Estimates for ideal, clean interfaces

Fm-3m dirhodium phosphide (111) grown on Pbcn divanadium carbide (010) by ML-r2SCAN+rVV10 -> work of separation (WoS) 4.2 J/m^2
Pnma nickel monosilicide (001) grown on P4_2/nmc mercuric iodide (001) by ML-r2SCAN+rVV10 (remark: this method failed a lab check: work of separation) -> work of separation (WoS) 0.6 J/m^2
Cc copper germanium sulfide (010) grown on Cmce LaOS(111) by ML-r2SCAN+rVV10 -> work of separation (WoS) 0.6 J/m^2
Pm-3m YAg(100) grown on I4/mmm tin(IV) fluoride (001) by ML-r2SCAN+rVV10 (remark: this method failed a lab check: work of separation) -> work of separation (WoS) 5.2 J/m^2
Fd-3m HfMo2(100) grown on F-43m zinc sulfide (110) by ML-r2SCAN+rVV10 (remark: this method failed a lab check: work of separation) -> work of separation (WoS) 2.4 J/m^2
I4/mmm indium(110) grown on P-3m1 tin disulfide (0001) by ML-r2SCAN+rVV10 (remark: this method failed a lab check: work of separation) -> work of separation (WoS) 0.4 J/m^2
Fm-3m copper(111) grown on P312 SrGeTeO6(0001) by ML-r2SCAN+rVV10 (remark: this method failed a lab check: work of separation) -> work of separation (WoS) 0.4 J/m^2
Pcca BiGaO3(100) grown on P2/c scandium tantalate (010) by ML-r2SCAN+rVV10 -> work of separation (WoS) 1.5 J/m^2
Fd-3m C(111) on Fm-3m PbTe(100) by ML-r2SCAN+rVV10 -> work of separation (WoS) 2 J/m^2
I-42d SiO2(101) on Fddd RuGa2(010) by ML-r2SCAN+rVV10 -> work of separation (WoS) 2.4 J/m^2
Pnma germanium selenide (001) grown on F-43m gallium phosphide (110) by ML-r2SCAN+rVV10 -> work of separation (WoS) 0.5 J/m^2
Fd-3m SrPd2(110) grown on Pm-3m ScPt3(110) by ML-r2SCAN+rVV10 -> work of separation (WoS) 3.6 J/m^2
Ni(001) on LiYF4(101) (scheelite structure) by ML-r2SCAN+rVV10 (remark: this method failed a lab check: a work of adhesion's change between two substrates) -> interfacial cleavage energy 0.6 J/m^2
Pnma SrNbO3(101) on C2/m Al2O3(100) by ML-r2SCAN+rVV10 (remark: this method failed a lab check: work of separation) -> work of separation (WoS) 1.8 J/m^2
P-62m tantalum nitride (10-10) grown on P2_1/c strontium pyroborate (100) by ML-r2SCAN+rVV10 (remark: this method failed a lab check: work of separation) -> work of separation (WoS) 1.8 J/m^2
Cmcm YSi(010) on Pmmn Cu3Al(001) by ML-r2SCAN+rVV10 -> work of separation (WoS) 2.7 J/m^2
Fm-3m tantalum carbide (100) grown on P6_3/mmc cobalt(10-11) by ML-r2SCAN+rVV10 -> work of separation (WoS) 3.1 J/m^2
I4/mcm ditantalum silicide (112) grown on Pm-3m lanthanum hexaboride (111) by ML-r2SCAN+rVV10 -> work of separation (WoS) 2.9 J/m^2
Pm-3m SrTl(110) on P42/mnm SnO2(100) by ML-r2SCAN+rVV10 (remark: this method failed a lab check: work of separation) -> work of separation (WoS) 2.2 J/m^2
P63/mmc Tc(10-10) on Pm-3m TiIr3(100) by ML-r2SCAN+rVV10 -> work of separation (WoS) 5.8 J/m^2
I4_1/amd terbium arsenate (100) grown on P6_3/mmc indium monoselenide (0001) by ML-r2SCAN+rVV10 -> work of separation (WoS) 0.3 J/m^2
P-42_1m AgYTe2(001) grown on R-3m Ge4As2Te7(0001) by ML-r2SCAN+rVV10 -> work of separation (WoS) 0.3 J/m^2
P6_422 tantalum disilicide (10-10) grown on P4_2/mnm zinc fluoride (110) by ML-r2SCAN+rVV10 (remark: this method failed a lab check: work of separation) -> work of separation (WoS) 1.6 J/m^2
Pm-3m ScF3(100) on I4/mmm Ba2ZrO4(001) by ML-r2SCAN+rVV10 -> work of separation (WoS) 1.5 J/m^2